UMoSi$_{3}$ [I4mm, tetragonal]
functional: ML-r2SCAN
unscreened plasma energy of the conduction electrons: 2.0 eV

SrLa$_{9}$Ga$_{2}$Ir$_{5}$Pt$_{2}$ [Imm2, orthorhombic]
functional: ML-r2SCAN
unscreened plasma energy of the conduction electrons: 2.1 eV